# Output of a DFT surrogate for real and hypothetical materials

crystal  space group  case  theory  result
GaSe(0001) (P6_3/mmc)/AlP(110)  -  -  ML-r2SCAN+rVV10 with HSE06 band edges  VBO (GaSe − AlP) 0.73 eV
Hg3S2Se  Imm2  -  ML-DFT (r2SCAN)  heat of formation -0.24 eV/atom
TiN(001)–B-type pentoxide-structured Nb2O5(111) interface  -  -  ML-r2SCAN+rVV10 with HSE06 band edges  n-type SBH 0.40 eV
TlBiS2  P63/mmc  -  ML-r2SCAN, over all directions  conduction-band effective mass 0.197 m0
Ni8Ge2Al3  Pm  -  ML-r2SCAN+rVV10  bulk modulus K 183 GPa
Ba6Zn18InGa2Pt3  P-3m1  -  ML-DFT (r2SCAN)  ω_p 2.74 eV
orthorhombic Nd2ZrSe5  Pnma  neutral missing Nd atom, Nd-rich conditions  ML-DFT (r2SCAN)  defect formation energy 7.08 eV
monoclinic Mn3Zr2C4(201) surface  C2/m  -  ML-DFT (r2SCAN)  electron work function 3.72 eV